Rough figures, taken from calculations and perturbed at random.

The approximate PBE0 result for the transition level above valence band (+1/0) of a N–F defect pair (N(O)–F(O)) in bixbyite scandia is about 1.91 eV.
The approximate PBE0 data give the transition level above valence band (0/-2) for a Sc–Ga defect pair (Sc(Hf)–Ga(Hf)) in ordered Hf0.5Zr0.5O2 (Pc, ordered arrangement of the alloy atoms) (remark: the host may rearrange around Ga_Hf–Sc_Hf(0)) as 1.60 eV.
The table lists the approximate hybrid DFT (HSE06) transition level above valence band (-1/-2) for a vacancy–La defect pair (V(O)–La(Zr)) in zircon-type ZrSiO4 as about 5.94 eV.
Using approximate DFT (r2SCAN), we find that the transition level above valence band (+2/0) for a vacancy–Cd defect pair (V(P)–Cd(In)) in indium phosphide (InP) is about -0.05 eV.
